ML-r2SCAN+U gives Ba4MoO28Rh4Sb7 (P1, no. 1) a B_0 of 81 GPa.

ML-r2SCAN meta-GGA gives B2O4Rb2 (P21/c, no. 14) a rigidity modulus of 12 GPa.

ML-r2SCAN meta-GGA gives amorphous 86.9Al2O3-13.1SrO (mol%) (remark: a learned potential made the glass) an ε_s of 9.

ML-G0W0 with spin-orbit coupling gives As2CaGeNa (P-1, no. 2) an estimated VBM–CBM gap of 1.2 eV.

ML-HSE06 with spin–orbit coupling gives the junction between AlGaAs (43.75% Al) and InGaAs (12.5% In), pseudomorphic on Ge(110) (remark: this method failed a lab check) a barrier height for holes going from Al0.4375Ga0.5625As to In0.125Ga0.875As of -0.3 eV.

ML-r2SCAN+rVV10 gives the (001) face of Ca3H4O (Cmcm, no. 63) an ionization potential (IP) of 4.9 eV.

ML-r2SCAN meta-GGA predicts that the (100) surface of Mo6IrGe (Pm-3) has a γ_surf of 2.7 J m-2.

ML-r2SCAN meta-GGA gives TlOH·H2O (Amm2) a m_h of 1.1 m_0.